Estimates for ideal, clean interfaces

- Fm-3m LuS(100) on P-6m2 NbN(10-12): ML-predicted r2SCAN+rVV10 work of separation 2.87 J/m²
- tetragonal NbP (103) on top of fcc Co (100): ML-predicted r2SCAN+rVV10 work of separation 3.69 J/m²